Surrogate-model predictions

- monoclinic hafnium oxide [P2₁/c], migration of the indium interstitial, monoclinic, 1+ charge state: ML-r2SCAN meta-GGA migration barrier 2.2 eV